Compound, Space group, Case, Method, Result
Rh3Ni5, I-4m2, "single Rh ↔ Ni site swap, charge: 0", ML-DFT-r2SCAN, energy to exchange two nearby atoms -0.15 eV
Ni3CrH4, Pm-3m, -, ML-DFT-PBEsol, predicted band gap 0.00 eV